crystal, theory, remark, predicted optical band gap (Tauc) [eV]
amorphous Ti63Bi25N12 oxide, ML-r2SCAN with HSE06's shift, a learned potential made the glass; this method failed a lab check, 3.69
a-As₁₅Sb₄₅Se₄₀ (at.%), ML-r2SCAN with HSE06's shift, a learned potential made the glass; this method failed a lab check, 0.74
a-Ga₅₂Ge₂₈Te₂₀ (at.%), ML-r2SCAN with HSE06's shift, a learned potential made the glass; this method failed a lab check, 0.62
"a-Al₂O₃–TiO₂ (47.1 mol% Al₂O₃, 52.9 mol% TiO₂)", ML-r2SCAN with HSE06's shift, a learned potential made the glass; this method failed a lab check, 4.27
amorphous Bi59Al23Mg18 oxide, ML-r2SCAN with HSE06's shift, a learned potential made the glass; this method failed a lab check, 3.32
a-Y₂O₃-Sc₂O₃-Lu₂O₃ (molar ratio 63:26:11), ML-r2SCAN with HSE06's shift, a learned potential made the glass; this method failed a lab check, 5.28
"a-TiO₂–HfO₂–Nb₂O₅ (78.9 mol% TiO₂, 15.8 mol% HfO₂, 5.3 mol% Nb₂O₅)", ML-r2SCAN with HSE06's shift, a learned potential made the glass; this method failed a lab check, 4.06
"a-PbO–ZrO₂ (91 mol% PbO, 9 mol% ZrO₂)", ML-r2SCAN with HSE06's shift, a learned potential made the glass; this method failed a lab check, 2.66